Surrogate-model predictions

Compound & Method & Work of separation [J/m2] \\
\hline
Pm$\bar{3}$m ScPt$_3$(111)/P6/mmm LaZn$_5$(0001) & ML-predicted r2SCAN+rVV10 & 3.58 \\
P4/mmm CoPt(001)/Pm$\bar{3}$m TmMg(110) & ML-predicted r2SCAN+rVV10 & 4.32 \\
Fm$\bar{3}$m VH$_2$(110)/Pm$\bar{3}$m VIr$_3$(100) & ML-predicted r2SCAN+rVV10 & 4.32 \\
P4/mbm Mo$_3$B$_2$(201)/Im$\bar{3}$m W(110) & ML-predicted r2SCAN+rVV10 & 5.37 \\